Mg6Ga12BRu2Rh2 (space group P-3m1) was studied in ML-r2SCAN, where its shear modulus equals 44 GPa. an AgGaTe2(110) [I-42d]/RbErS2(0001) [R-3m] heterostructure was studied in ML-r²SCAN+rVV10 with HSE06 band edges (remark: 4f levels left out), where its valence offset (film less substrate) equals -0.8 eV. rhabdophane-type CePO4 was studied in ML-r²SCAN+rVV10, where its bulk modulus equals 107 GPa. Within ML-HSE06 + SOC, the Ga0.375Al0.625Sb–AlSb0.875As0.125 heterointerface grown on GaSb(001) (remark: this method failed a lab check) is found to have an electron barrier from the first layer into the second of 0.0 eV. a MoSi2(001) [I4/mmm]/LiF(100) [Fm-3m] stack was studied in ML-r²SCAN+rVV10 with HSE06 band edges (remark: this method failed a lab check), where its electron barrier equals 5.4 eV. NdFe5Bi2O12 (space group C2/c) was studied in ML-r2SCAN, where its shear modulus equals 58 GPa. a stack with a mixed oxide of tin (75%) and cesium (25%) between amorphous SiO2 and amorphous HfO2 was studied in ML-r2SCAN (remark: a learned potential made the glass; this method failed a lab check; the HfO2 is largely crystalline), where its threshold shift equals -0.56 V. the In0.5Al0.5As0.4375Sb0.5625–In0.875Al0.125As0.6875P0.3125 heterointerface grown on GaSb(110) was studied in ML-HSE06 + SOC (remark: this method failed a lab check), where its electron barrier from the first layer into the second equals -0.8 eV. Within ML-r2SCAN, melt-quenched amorphous Al-Si-O-N (cation ratio Al:Si = 90:10, N/(N+O) = 0.41) (remark: a learned potential made the glass) is found to have a static dielectric constant of 9. Within ML-r2SCAN, monoclinic GaNb3O9 (space group C2/c) is found to have a shear modulus of 18 GPa. monoclinic Mo2CoAs3 (space group P2_1/m) was studied in ML-r²SCAN+rVV10, where its energy of formation equals -0.2 eV/atom. Tin incorporated on the arsenic sublattice (SnAs) in monoclinic ordered BeGeAs0.5P1.5 (space group C2) was studied in ML-HSE06 (remark: further charges may be stable), where its transition level above valence band (0/-1) equals 0.6 eV. Within ML-r²SCAN with HSE06 band edges, CoAl on AlN(0001) (remark: this method failed a lab check) is found to have an electron barrier of 2.6 eV. Within ML-r²SCAN+rVV10, amorphous Al53Ni33Hf14 oxide (remark: a learned potential made the glass) is found to have a density of 5.1 g/cm³. monolayer Bi2Se3 on Mo(110) was studied in ML-r²SCAN+rVV10 with HSE06 band edges (remark: this method failed a lab check), where its electron barrier equals -0.5 eV. A neutral oxygen-site vacancy (v_O) in monoclinic MgTi2V3SiO10 (space group C2) (O-rich) was studied in ML-r2SCAN, where its defect formation energy equals 5.9 eV.